Rough figures, taken from calculations and perturbed at random.

Question: For the 2D heterostructure ZrNBr/BiITe (remark: this method failed a lab check: barrier for holes), what is the hole barrier from the lower sheet into the upper in approximate r2SCAN+rVV10 with HSE06 band edges? Answer: about 1.1 eV.
Estimated hole barrier from the lower sheet into the upper for the 2D heterostructure CdBr2/Mo0.75W0.25Se2 (remark: this method failed a lab check: barrier for holes) (approximate r2SCAN+rVV10 with HSE06 band edges): about 2.1 eV.
For the 2D heterostructure MoSi2N4/Mo0.75W0.25Te2 (remark: this method failed a lab check: barrier for holes), approximate r2SCAN+rVV10 with HSE06 band edges gives the hole barrier from the lower sheet into the upper as about 0.9 eV.
For the 2D heterostructure SnSe2/Mo0.5W0.5Te2 (remark: unreliable, as it has next to no gap; this method failed a lab check: barrier for holes), the hole barrier from the lower sheet into the upper at the approximate r2SCAN+rVV10 with HSE06 band edges level of theory is 1.01 eV.
The hole barrier from the lower sheet into the upper obtained with approximate r2SCAN+rVV10 with HSE06 band edges for the 2D heterostructure HfNBr/BiTeCl (remark: this method failed a lab check: barrier for holes) is -0.31 eV.
In this work, the hole barrier from the lower sheet into the upper for the 2D heterostructure MgAl2Se4/MoSTe (remark: this method failed a lab check: barrier for holes) at the approximate r2SCAN+rVV10 with HSE06 band edges level is 0.7 eV.
The value we adopt for the approximate r2SCAN+rVV10 with HSE06 band edges hole barrier from the lower sheet into the upper of the 2D heterostructure MoTeS/HgI2 (remark: this method failed a lab check: barrier for holes) is about -0.6 eV.
In approximate r2SCAN+rVV10 with HSE06 band edges, the hole barrier from the lower sheet into the upper associated with the 2D heterostructure Ca(OH)2/WS2 (remark: this method failed a lab check: barrier for holes) is about -0.1 eV.
Based on approximate r2SCAN+rVV10 with HSE06 band edges, the hole barrier from the lower sheet into the upper for the 2D heterostructure HfSeS/WSeTe (remark: unreliable, as it has next to no gap; this method failed a lab check: barrier for holes) is estimated at about 1.35 eV.
The approximate r2SCAN+rVV10 with HSE06 band edges value of the hole barrier from the lower sheet into the upper for the 2D heterostructure PtSeS/WS2 (remark: this method failed a lab check: barrier for holes) is about 1.0 eV.
In approximate r2SCAN+rVV10 with HSE06 band edges, the hole barrier from the lower sheet into the upper associated with the 2D heterostructure MoSeTe/Mo0.5W0.5Se2 (remark: this method failed a lab check: barrier for holes) is -0.30 eV.
When the 2D heterostructure GeBi2Te4/BiTeCl (remark: unreliable, as it has next to no gap; this method failed a lab check: barrier for holes) is treated with approximate r2SCAN+rVV10 with HSE06 band edges, the hole barrier from the lower sheet into the upper is -1.5 eV.
For LaOCl on BiClTe (remark: this method failed a lab check: barrier for holes), the hole barrier from the lower sheet into the upper expected from approximate r2SCAN+rVV10 with HSE06 band edges is 1.74 eV.
For reference, the approximate r2SCAN+rVV10 with HSE06 band edges hole barrier from the lower sheet into the upper for the 2D heterostructure YOI/WSi2N4 (remark: this method failed a lab check: barrier for holes) is about 1.3 eV.
The short answer is that the approximate r2SCAN+rVV10 with HSE06 band edges hole barrier from the lower sheet into the upper for the 2D heterostructure In2Se3-oct/ZrSe3 (remark: unreliable, as it has next to no gap; this method failed a lab check: barrier for holes) is about 1.0 eV.
Entry for the 2D heterostructure ZrSeS/HfS3 (remark: this method failed a lab check: barrier for holes): approximate r2SCAN+rVV10 with HSE06 band edges hole barrier from the lower sheet into the upper = -0.7 eV.
If you need the hole barrier from the lower sheet into the upper for the 2D heterostructure WTeSe/BiOBr (remark: this method failed a lab check: barrier for holes), approximate r2SCAN+rVV10 with HSE06 band edges gives about -2.3 eV.
[approximate r2SCAN+rVV10 with HSE06 band edges] The hole barrier from the lower sheet into the upper for the 2D heterostructure LaOI/HfSe3 (remark: this method failed a lab check: barrier for holes) is 1.10 eV.
